# ML estimates for known or invented materials (not simulated directly)

Formula	Space group	Method	Formation energy from the elements [eV per atom]
MgNi3N4O14	P21/c, #14	ML-r²SCAN+U	-0.9